Compound; Theory; Remark; Result
interface of Ga₀.₆₈₇₅Al₀.₃₁₂₅As with In₀.₁₂₅Al₀.₀₆₂₅Ga₀.₈₁₂₅As grown on GaAs(001); ML-HSE06+SOC; this method failed a lab check; valence band step from In₀.₁₂₅Al₀.₀₆₂₅Ga₀.₈₁₂₅As to Al₀.₃₁₂₅Ga₀.₆₈₇₅As -0.20 eV
Hg0.0625Zn0.6875Cd0.25Se/GaAs0.3125Sb0.6875 on InP(001); ML-HSE06+SOC; this method failed a lab check; valence band step from GaAs₀.₃₁₂₅Sb₀.₆₈₇₅ to Hg₀.₀₆₂₅Zn₀.₆₈₇₅Cd₀.₂₅Se -1.32 eV
AlAs0.875P0.125/AlAs on GaAs0.0625P0.9375(001); ML-HSE06+SOC; this method failed a lab check; valence band step from AlAs to AlAs₀.₈₇₅P₀.₁₂₅ -0.07 eV
interface of Cd₀.₁₂₅Zn₀.₈₇₅S with In₀.₆₂₅Ga₀.₃₇₅As₀.₁₂₅P₀.₈₇₅ grown on InP(110); ML-HSE06+SOC; this method failed a lab check; valence band step from In₀.₆₂₅Ga₀.₃₇₅As₀.₁₂₅P₀.₈₇₅ to Zn₀.₈₇₅Cd₀.₁₂₅S -0.79 eV
interface of Ga₀.₆₂₅In₀.₃₇₅As with AlAs grown on InP(001); ML-HSE06+SOC; this method failed a lab check; valence band step from AlAs to In₀.₃₇₅Ga₀.₆₂₅As 0.44 eV
interface of In₀.₂₅Al₀.₇₅As₀.₄₃₇₅P₀.₅₆₂₅ with Al₀.₂₅In₀.₇₅P grown on GaAs(001); ML-HSE06+SOC; this method failed a lab check; valence band step from In₀.₇₅Al₀.₂₅P to In₀.₂₅Al₀.₇₅As₀.₄₃₇₅P₀.₅₆₂₅ -0.10 eV
interface of Ga₀.₃₇₅In₀.₆₂₅As with InP grown on GaSb(001); ML-HSE06+SOC; this method failed a lab check; valence band step from InP to In₀.₆₂₅Ga₀.₃₇₅As 0.35 eV
interface of InSb₀.₁₂₅P₀.₈₇₅ with In₀.₆₂₅Ga₀.₃₇₅As₀.₅P₀.₅ grown on In₀.₃₇₅Al₀.₆₂₅As(001); ML-HSE06+SOC; this method failed a lab check; valence band step from In₀.₆₂₅Ga₀.₃₇₅As₀.₅P₀.₅ to InP₀.₈₇₅Sb₀.₁₂₅ 0.17 eV
interface of Ga₀.₄₃₇₅In₀.₅₆₂₅As with Al₀.₇₅In₀.₂₅As grown on GaSb(001); ML-HSE06+SOC; this method failed a lab check; valence band step from In₀.₂₅Al₀.₇₅As to In₀.₅₆₂₅Ga₀.₄₃₇₅As 0.27 eV
interface of GaSb₀.₃₇₅P₀.₆₂₅ with AlAs grown on In₀.₄₃₇₅Ga₀.₅₆₂₅As(110); ML-HSE06+SOC; this method failed a lab check; valence band step from AlAs to GaP₀.₆₂₅Sb₀.₃₇₅ 0.75 eV
interface of Al₀.₉₃₇₅Ga₀.₀₆₂₅As₀.₉₃₇₅P₀.₀₆₂₅ with In₀.₂₅Ga₀.₇₅As₀.₃₁₂₅P₀.₆₈₇₅ grown on GaAs(110); ML-HSE06+SOC; this method failed a lab check; valence band step from In₀.₂₅Ga₀.₇₅As₀.₃₁₂₅P₀.₆₈₇₅ to Al₀.₉₃₇₅Ga₀.₀₆₂₅As₀.₉₃₇₅P₀.₀₆₂₅ -0.27 eV
interface of ZnTe₀.₅Se₀.₅ with Ga₀.₆₂₅Al₀.₃₇₅P grown on Hg₀.₅₆₂₅Zn₀.₄₃₇₅Se(001); ML-HSE06+SOC; this method failed a lab check; valence band step from Al₀.₃₇₅Ga₀.₆₂₅P to ZnSe₀.₅Te₀.₅ -0.09 eV
GaAs0.25P0.5Sb0.25/AlAs0.8125P0.1875 on In0.5Al0.5As(001); ML-HSE06+SOC; this method failed a lab check; valence band step from AlAs₀.₈₁₂₅P₀.₁₈₇₅ to GaAs₀.₂₅P₀.₅Sb₀.₂₅ 0.68 eV
interface of Hg₀.₃₁₂₅Mg₀.₆₈₇₅Se₀.₈₁₂₅Te₀.₁₈₇₅ with Al₀.₅In₀.₅As grown on In₀.₈₁₂₅Ga₀.₁₈₇₅As(110); ML-HSE06+SOC; this method failed a lab check; valence band step from In₀.₅Al₀.₅As to Hg₀.₃₁₂₅Mg₀.₆₈₇₅Se₀.₈₁₂₅Te₀.₁₈₇₅ -0.63 eV
ZnSe0.4375Te0.5625/MgSe0.3125Te0.6875 on Hg0.3125Cd0.6875S(001); ML-HSE06+SOC; this method failed a lab check; valence band step from MgSe₀.₃₁₂₅Te₀.₆₈₇₅ to ZnSe₀.₄₃₇₅Te₀.₅₆₂₅ 0.36 eV
interface of AlSb₀.₃₁₂₅As₀.₆₈₇₅ with Ga₀.₅₆₂₅Al₀.₄₃₇₅As grown on InP(001); ML-HSE06+SOC; this method failed a lab check; valence band step from Al₀.₄₃₇₅Ga₀.₅₆₂₅As to AlAs₀.₆₈₇₅Sb₀.₃₁₂₅ -0.06 eV
interface of Cd₀.₃₇₅Zn₀.₆₂₅Te with In₀.₁₈₇₅Al₀.₃₁₂₅Ga₀.₅As grown on ZnTe(001); ML-HSE06+SOC; this method failed a lab check; valence band step from In₀.₁₈₇₅Al₀.₃₁₂₅Ga₀.₅As to Zn₀.₆₂₅Cd₀.₃₇₅Te -0.06 eV
interface of CdSe with Al₀.₁₈₇₅In₀.₈₁₂₅P grown on InAs₀.₁₈₇₅P₀.₈₁₂₅(001); ML-HSE06+SOC; this method failed a lab check; valence band step from In₀.₈₁₂₅Al₀.₁₈₇₅P to CdSe -0.26 eV
MgS/AlAs0.5625P0.4375 on Ge(110); ML-HSE06+SOC; this method failed a lab check; valence band step from AlAs₀.₅₆₂₅P₀.₄₃₇₅ to MgS -2.14 eV
GaAs/In0.4375Al0.5625As0.9375Sb0.0625 on In0.0625Al0.875Ga0.0625As(001); ML-HSE06+SOC; this method failed a lab check; valence band step from In₀.₄₃₇₅Al₀.₅₆₂₅As₀.₉₃₇₅Sb₀.₀₆₂₅ to GaAs 0.06 eV
interface of CdSe with In₀.₅₆₂₅Al₀.₁₈₇₅Ga₀.₂₅As grown on AlP(001); ML-HSE06+SOC; this method failed a lab check; valence band step from In₀.₅₆₂₅Al₀.₁₈₇₅Ga₀.₂₅As to CdSe -0.70 eV
interface of GaP with GaP₀.₆₂₅As₀.₃₇₅ grown on Al₀.₅Ga₀.₅P(001); ML-HSE06+SOC; this method failed a lab check; valence band step from GaAs₀.₃₇₅P₀.₆₂₅ to GaP -0.29 eV
interface of GaP₀.₅As₀.₅ with Si grown on Si₀.₇₅Ge₀.₂₅(001); ML-HSE06+SOC; this method failed a lab check; valence band step from Si to GaAs₀.₅P₀.₅ 0.15 eV
interface of GaSb₀.₅As₀.₅ with In₀.₆₂₅Ga₀.₃₇₅As₀.₉₃₇₅Sb₀.₀₆₂₅ grown on InAs(110); ML-HSE06+SOC; this method failed a lab check; valence band step from In₀.₆₂₅Ga₀.₃₇₅As₀.₉₃₇₅Sb₀.₀₆₂₅ to GaAs₀.₅Sb₀.₅ 0.29 eV